Estimates for ideal, clean interfaces

Calculations on a 4H-CdBr₂ (0001) [4H polytype]/cubic HfO₂ (111) stack with ML-r2SCAN+rVV10 yield a work of separation of 0.24 J/m².
With ML-r2SCAN+rVV10, we obtain for a L12 ScRh₃ (100)/cubic NiAl (110) stack a work of separation of 4.36 J/m².
With ML-r2SCAN+rVV10, we obtain for a trigonal HfS₂ (0001)/antifluorite Be₂C (111) stack a work of separation of 0.57 J/m².
Calculations on an orthorhombic LaYO₃ (001)/tetragonal Ba₂SnO₄ (001) stack with ML-r2SCAN+rVV10 yield a work of separation of 0.78 J/m².
With ML-r2SCAN+rVV10, we obtain for the Cd (0001)–YOF (0001) interface (remark: this method failed a lab check: a work of adhesion's change between two substrates) a work of separation of 0.38 J/m².
With ML-r2SCAN+rVV10, we obtain for Pm-3m ZrIr3(100) on Pnma BaSi2O5(100) (remark: this method failed a lab check: work of separation) a work of separation of 0.65 J/m².
With ML-r2SCAN+rVV10, we obtain for a fcc Cu (111)/orthorhombic MgB₄ (100) stack (remark: this method failed a lab check: work of separation) a work of separation of 1.97 J/m².
Calculations on a tetragonal ZnGeP₂ (110)/β-Ba₂TiO₄ (10-1) stack with ML-r2SCAN+rVV10 yield a work of separation of 1.09 J/m².
Calculations on an orthorhombic V₆Si₅ (011)/rhombohedral Ge₄As₂Te₇ (0001) stack with ML-r2SCAN+rVV10 (remark: this method failed a lab check: work of separation) yield a work of separation of 1.35 J/m².
Calculations on a rutile IrO₂ (100)/cubic Ge (110) stack with ML-r2SCAN+rVV10 (remark: this method failed a lab check: work of separation) yield a work of separation of 2.49 J/m².
Calculations on a cubic TmAu (111)/cubic VH₂ (111) stack with ML-r2SCAN+rVV10 yield a work of separation of 2.04 J/m².
With ML-r2SCAN+rVV10, we obtain for a cubic ZrN (100)/orthorhombic GeAsSe (001) stack (remark: this method failed a lab check: work of separation) a work of separation of 0.95 J/m².
With ML-r2SCAN+rVV10, we obtain for P63mc AlN(10-10) on P2/c InTaO4(010) a work of separation of 2.16 J/m².
Calculations on a tetragonal TaP (103)/orthorhombic MgSiN₂ (100) stack with ML-r2SCAN+rVV10 (remark: this method failed a lab check: work of separation) yield a work of separation of 1.71 J/m².
With ML-r2SCAN+rVV10, we obtain for a tetragonal HfH₂ (101)/cubic NbC (100) stack a work of separation of 2.1 J/m².
With ML-r2SCAN+rVV10, we obtain for Fm-3m Co2FeSi(110) on P4/mmm MnAl(001) a work of separation of 3.93 J/m².
Calculations on P63/mmc Zn(0001) on P63/mcm Hf5Si3(0001) with ML-r2SCAN+rVV10 yield a work of separation of 3 J/m².
Calculations on a rhombohedral NaYS₂ (10-14)/tetragonal BaTe₃ (001) stack with ML-r2SCAN+rVV10 yield a work of separation of 0.3 J/m².
With ML-r2SCAN+rVV10, we obtain for a TaN (10-10) [P-6m2]/cubic CrN (100) stack (remark: this method failed a lab check: work of separation) a work of separation of 3.89 J/m².
Calculations on a fcc Pt (111)/antifluorite Li₂O (111) stack with ML-r2SCAN+rVV10 (remark: this method failed a lab check: work of separation) yield a work of separation of 0.9 J/m².
Calculations on Im-3m V(100) on F-43m Li2AgSb(100) with ML-r2SCAN+rVV10 (remark: this method failed a lab check: work of separation) yield a work of separation of 1.98 J/m².
With ML-r2SCAN+rVV10, we obtain for a hexagonal TaSi₂ (0001)/cubic FeNi₃ (100) stack a work of separation of 5.48 J/m².
Calculations on I4/m Nb5Se4(110) on P41212 Ti5Si4(001) with ML-r2SCAN+rVV10 yield a work of separation of 2.5 J/m².
With ML-r2SCAN+rVV10, we obtain for Fm-3m NaCl(110) on P-43m Cu3VS4(110) a work of separation of 0.68 J/m².
With ML-r2SCAN+rVV10, we obtain for a fcc Ag (111)/spinel MgSc₂S₄ (100) stack (remark: this method failed a lab check: work of separation) a work of separation of 0.77 J/m².
Calculations on a trigonal Sb₂Te (0001)/CsCl-type HoHg (100) stack with ML-r2SCAN+rVV10 yield a work of separation of 2.31 J/m².
With ML-r2SCAN+rVV10, we obtain for a cubic Mo₃Ge (111)/cubic K₂PdCl₆ (111) stack (remark: this method failed a lab check: work of separation) a work of separation of 2.3 J/m².
With ML-r2SCAN+rVV10, we obtain for a cubic RuAl (111)/fcc Cu (100) stack a work of separation of 3.63 J/m².
With ML-r2SCAN+rVV10, we obtain for a fcc Pt (110)/hexagonal Pm (0001) stack a work of separation of 4.92 J/m².
With ML-r2SCAN+rVV10, we obtain for Fd-3m Si(110) on Pna21 CdP2(110) a work of separation of 1.81 J/m².
With ML-r2SCAN+rVV10, we obtain for a hexagonal NdGa₂ (10-11)/orthorhombic BaCu₂Se₂ (100) stack (remark: this method failed a lab check: work of separation) a work of separation of 2.1 J/m².
Calculations on Pm-3m LaMg(110) on P213 ZrOS(110) with ML-r2SCAN+rVV10 (remark: this method failed a lab check: work of separation) yield a work of separation of 1.97 J/m².